- SrSeO4 (space group I41/a), (101) surface: ML-DFT (r2SCAN) estimated surface band gap 4.42 eV
- AgAlF6 (space group P-1), (001) surface: ML-DFT (r2SCAN) estimated surface band gap 1.02 eV
- PbSbO(BO3) (space group #62), (1 0 1)-oriented surface: ML-r²SCAN+U estimated surface band gap 3.18 eV
- (1 1 0) K4Ra3Er3Cu7Ge2S17 surface (space group #63): ML-DFT (r2SCAN) (remark: 4f levels left out) estimated surface band gap 1.30 eV
- (1 1 1) Cs2KTbI6 surface (space group #225): ML-r²SCAN+rVV10 (remark: 4f levels left out) estimated surface band gap 3.67 eV
- (0 0 1) Nd2US5 surface (space group #62): ML-DFT (r2SCAN) (remark: 4f levels left out) estimated surface band gap 0.31 eV
- Ba3Sb2S8 (space group P1), (01-1) surface: ML-r²SCAN+rVV10 estimated surface band gap 1.78 eV
- (1 0 0) CaMoO3 surface (space group #2): ML-r²SCAN+rVV10 estimated surface band gap 0.97 eV
- (1 0 1) MgTe surface (space group #84): ML-DFT (r2SCAN) estimated surface band gap 2.87 eV
- (01-15) Ga2Ag2Bi2O7 surface (space group #166): ML-DFT (r2SCAN) estimated surface band gap 1.82 eV
- (1 1 1) Ga3AsP2 surface (space group #9): ML-r²SCAN+rVV10 estimated surface band gap 1.22 eV
- (0 3 1) BaMnS3 surface (space group #62): ML-r²SCAN+rVV10 estimated surface band gap 0.34 eV
- ZrW2N4 (space group Pbcn), (011) surface: ML-DFT (r2SCAN) estimated surface band gap 0.16 eV
- BaGeO2(SO4) (space group #2), (0 1 0)-oriented surface: ML-DFT (r2SCAN) estimated surface band gap 4.36 eV
- Ba6Sn7S20 (space group C2/c), (100) surface: ML-r²SCAN+rVV10 estimated surface band gap 1.75 eV
- (10-14) AcCuO3 surface (space group #167): ML-DFT (r2SCAN) estimated surface band gap 0.06 eV